Estimates for ideal, clean interfaces

Within ML-predicted r2SCAN+rVV10, NbP(001)/TaRu(101) is found to have a W_sep of 4.27 J m⁻².
Within ML-predicted r2SCAN+rVV10, Pd(100)/ScPdSb(100) (remark: this method failed a lab check: work of separation) is found to have a W_sep of 3.01 J m⁻².
Within ML-predicted r2SCAN+rVV10, P-4m2 AlInAs2(112) [zincblende (110)] on Fm-3m SrF2(110) is found to have a W_sep of 0.9 J m⁻².
CrB(010)/CaAg(001) was studied in ML-predicted r2SCAN+rVV10, where its W_sep equals 2.19 J m⁻².
HfGe2(010)/BaAl2O4(0001) was studied in ML-predicted r2SCAN+rVV10 (remark: this method failed a lab check: work of separation), where its W_sep equals 1.53 J m⁻².
Si(100)/GdNbO4(010) was studied in ML-predicted r2SCAN+rVV10, where its W_sep equals 1.11 J m⁻².
tetragonal BaTiO3(110)/YNiSb(110) was studied in ML-predicted r2SCAN+rVV10, where its W_sep equals 1.69 J m⁻².
Within ML-predicted r2SCAN+rVV10, ZnSe(110)/HfS3(001) is found to have a W_sep of 0.2 J m⁻².
Within ML-predicted r2SCAN+rVV10, Fm-3m InTe(110) on Ama2 Sr2GeSe4(010) (remark: this method failed a lab check: work of separation) is found to have a W_sep of 0.52 J m⁻².
PtSe2(0001)/Sr3GaN3(0001) was studied in ML-predicted r2SCAN+rVV10 (remark: this method failed a lab check: work of separation), where its W_sep equals 0.66 J m⁻².
Within ML-predicted r2SCAN+rVV10, P63/mmc Ta3AlC2(0001) on P-6m2 MoP(0001) is found to have a W_sep of 6.34 J m⁻².
FeSe2(101)/monoclinic Al2O3(100) was studied in ML-predicted r2SCAN+rVV10, where its W_sep equals 0.36 J m⁻².
Within ML-predicted r2SCAN+rVV10, Fd-3m LiGa(100) on P4/nmm BaHI(001) (remark: this method failed a lab check: work of separation) is found to have a W_sep of 0.2 J m⁻².
Cr3C2(100)/TbTe(100) was studied in ML-predicted r2SCAN+rVV10, where its W_sep equals 2.12 J m⁻².
Cmcm Pd3Te2(010) on P4/mmm FePt(001) was studied in ML-predicted r2SCAN+rVV10, where its W_sep equals 3.48 J m⁻².
Within ML-predicted r2SCAN+rVV10, Pd20Te7(11-20)/PaAs2(001) is found to have a W_sep of 1.71 J m⁻².
Within ML-predicted r2SCAN+rVV10, Cr(110)/Ba3MgNb2O9(01-11) (remark: this method failed a lab check: work of separation) is found to have a W_sep of 2.23 J m⁻².
Within ML-predicted r2SCAN+rVV10, a Ta(110)/RuO2(100) stack (remark: this method has passed no lab check, and failed one on pairs that react) is found to have a W_sep of 5.25 J m⁻².
Within ML-predicted r2SCAN+rVV10, Ru(0001)/AgScSe2(10-10) (remark: this method failed a lab check: work of separation) is found to have a W_sep of 2.07 J m⁻².
Within ML-predicted r2SCAN+rVV10, PtSn(10-10)/TiH2(101) is found to have a W_sep of 1.25 J m⁻².
Within ML-predicted r2SCAN+rVV10, Nb3Si2(111)/ScPdSb(110) (remark: this method failed a lab check: work of separation) is found to have a W_sep of 2.56 J m⁻².
Within ML-predicted r2SCAN+rVV10, TaN(10-10) [P-62m]/Zr3O(10-11) is found to have a W_sep of 4.3 J m⁻².
Within ML-predicted r2SCAN+rVV10, Y5Ge3(0001)/Sb2Te2Se(0001) (remark: this method failed a lab check: work of separation) is found to have a W_sep of 2.15 J m⁻².
P4/mmm MnGa(001) on P212121 BaGeO3(001) was studied in ML-predicted r2SCAN+rVV10 (remark: this method failed a lab check: work of separation), where its W_sep equals 0.86 J m⁻².